Properties predicted by machine learning for materials that may not exist

Formula; Method; Remark; Formation energy [eV/atom]
germanium-silicon-tellurium-sulfur glass (11 at.% Ge, 3 at.% Si, 8 at.% Te and 78 at.% S); ML-r2SCAN+D3; a learned potential made the glass; -0.08